compound & space group & theory & result \\
\hline
Li2Te & P4/nmm & ML-HSE06 & estimated electronic band gap 3.0 eV \\
AcGd3H8 & Pbam, #55 & ML-r2SCAN & intrinsic resistivity at 300 K 52 μΩ·cm \\